Output of a DFT surrogate for possibly hypothetical materials:

ML-r2SCAN+rVV10 with HSE06 band edges run on ZrCoBi(100)/CaF₂(111) interface, lattice match 3 finished: valence band lineup (ZrCoBi measured from CaF₂) = 6.10 eV
ML-r2SCAN run on VRh₃O₂ (Cmmm, #65) finished: estimated band-gap energy = 0.00 eV
ML-r2SCAN run on Ga₃Zn (Pm-3m, #221), neutral gallium monovacancy, Ga-rich regime finished: formation energy E_f = -0.13 eV
ML-r2SCAN with HSE06 band edges run on TiNi2Ga on 6H-SiC(0001) (remark: this method failed a lab check) finished: n-type Schottky barrier = 0.80 eV
an ML model of the study of adsorption in HSE06 (starting from r2SCAN's structures) run on (010)-oriented InGa₂Sb₃ surface (Cc, #9) finished: E_ads(H) from HSE06 = 0.61 eV
ML-r2SCAN run on HfO₂ covered by ReZr (remark: a learned potential made the glass; this method failed a lab check) finished: EWF = 3.54 eV
ML-HSE06 + spin-orbit coupling run on In₀.₃₁₂₅Ga₀.₆₈₇₅As₀.₃₁₂₅Sb₀.₆₈₇₅/InP, pseudomorphic on InP(110) (remark: this method failed a lab check) finished: valence band lineup (In₀.₃₁₂₅Ga₀.₆₈₇₅As₀.₃₁₂₅Sb₀.₆₈₇₅ measured from InP) = 1.18 eV
ML-r2SCAN+rVV10 with HSE06 band edges run on Ni(111) on ZnF2(100) (rutile structure) finished: n-type Schottky barrier = 1.87 eV
ML-r2SCAN+rVV10 run on a-Al₀.₆₇K₀.₁₇Nb₀.₁₆O₀.₉₅₈N₀.₃₅₄ (remark: a learned potential made the glass) finished: density (d) = 3.35 g/cm³
ML-r2SCAN run on PrMn₂Fe (Pmc2₁, #26) finished: plasma frequency = 1.50 eV
an ML model of a learned potential run on a-Si₀.₇₅Sc₀.₁₉Al₀.₀₆O₁.₁₄₁N₀.₄₈₉ finished: mass per unit volume = 2.78 g/cm³
ML-r2SCAN+rVV10 run on P6422 TaSi2(0001) on Fm-3m Ar(110) (remark: this method failed a lab check) finished: work of separation (WoS) = 0.19 J m-2
ML-r2SCAN run on Ho7Pd2Se2 (C2/m) finished: incompressibility = 68 GPa
an ML model of a dielectric-dependent hybrid + spin-orbit coupling run on β-Al₁.₅In₀.₂₅Ga₀.₂₅O₃/β-Al₀.₅In₀.₅GaO₃, pseudomorphic on β-Al₀.₇₅Ga₁.₂₅O₃(010) (remark: this method failed a lab check) finished: valence band lineup (β-Al₁.₅In₀.₂₅Ga₀.₂₅O₃ measured from β-Al₀.₅In₀.₅GaO₃) = -0.45 eV
ML-r2SCAN run on Rb₂TeO₄ (rubidium tellurate) (Pnma, #62), (010) face, from the bulk band edges finished: IP = 6.98 eV
ML-r2SCAN with HSE06's shift run on a-Sb₄₃Ga₁₁Te₄₆ (remark: a learned potential made the glass; this method failed a lab check) finished: estimated Tauc band gap = 0.51 eV
ML-r2SCAN run on (01-1)-oriented Rh₄Hf₃O₁₂ surface (P-1, #2) finished: surface formation energy = 1.44 J m-2
ML-r2SCAN+D3 run on amorphous Ge34Si10Ga3Te53 (remark: a learned potential made the glass) finished: estimated energy gap excluding band tails = 1.05 eV
ML-r2SCAN+rVV10 run on a-Si₀.₇₇Ba₀.₁₇Y₀.₀₆O₁.₂N₀.₄ (remark: a learned potential made the glass) finished: density (d) = 3.35 g/cm³
ML-r2SCAN run on a-Si₀.₅₅Y₀.₃₂La₀.₁₃O₁.₀₂₁N₀.₅₀₃ (remark: a learned potential made the glass) finished: formation energy per atom (ΔEf) = -2.67 eV per atom
ML-PBEsol run on TiCr2Ir3 (P42/mcm), (102) surface finished: work function = 4.61 eV
ML-r2SCAN run on (11-22)-oriented Zr₆GaCo₂ surface (P-31m, #162) finished: work function = 3.67 eV
ML-r2SCAN+rVV10 run on NiSi(111) (MnP type)–Au(111) interface (remark: this method failed a lab check) finished: interfacial cleavage energy = 2.46 J m-2
ML-r2SCAN run on (110)-oriented V₂FeGe surface (P4₂/mmc, #131) finished: surface formation energy = 2.16 J m-2